Output of a DFT surrogate for possibly hypothetical materials.

We ran ML-r2SCAN on a neutral V_Zr center in ZrNbCAs in P-3m1 (Zr-rich) and found that its ΔEf is 4.82 eV. We ran ML-r2SCAN+U on a neutral V_O center in FeAlGe2O7 in P-1 (O-rich) and found that its ΔEf is 4.08 eV. We ran ML-r2SCAN on a neutral V_Se center in YSnSe2 in Immm (Se-rich) and found that its ΔEf is 2.90 eV. When a neutral V_Ni center in NiWO4 (nickel tungstate) in C2/m (Ni-rich) is calculated with ML-r2SCAN+U, the ΔEf is 5.36 eV. We ran ML-r2SCAN+rVV10 on a neutral V_S center in Gd4TeS3 in P63/mmc (S-rich) and found that its ΔEf is 5.00 eV. We ran ML-r2SCAN+rVV10 on a neutral V_P center in BeAl7Zn2P9 in I4/mmm (P-rich) and found that its ΔEf is 2.91 eV. We ran ML-r2SCAN on a neutral Ag vacancy in Mg2Ag2Zn in C2/m (Ag-rich) and found that its ΔEf is 0.66 eV. When a neutral V_Ca center in CaAg2Zn3 in P6/mmm (Ca-rich) is calculated with ML-PBEsol, the ΔEf is 2.63 eV.